Estimates, from a fitted model

Columns: ML-estimated bandgap [eV]; ML-estimated atomic volume [Å³]; ML-estimated modulus of rigidity [GPa]
In2SnSe, 0.25, 31.6, 16.8
Tl0.9In0.97Sn0.03Se2, 1.4, 27.9, 14.4
In1.6Cu0.1Se2.9, 1.4, 27.6, 14.2
Rb4Ge(SbSe3)4, 1.4, 31.6, 9.1
cubic Zn0.71Mn0.29S (#216), 3.4, 20.5, 26.8
Ca2ZnNi2(SO)2, 1.3, 14.81, 43.6
Ce3Cu0.7695Cs0.0405SnS7, 2.0, 23.4, 27.7
Ba3Sn1.09Sb1.91Se8, 1.1, 30.2, 18.0